A fitted model's guesses (not first-principles results)

When Cr29Co7PRu (space group R-3m) is calculated with ML-r2SCAN, the estimated electronic band gap is 0.00 eV.
When the LiTa3O8 (110)/CuInS2 (110) heterointerface is calculated with ML-r2SCAN+rVV10 with HSE06 band edges, the valence band offset of LiTa3O8 with respect to CuInS2 is -3.43 eV.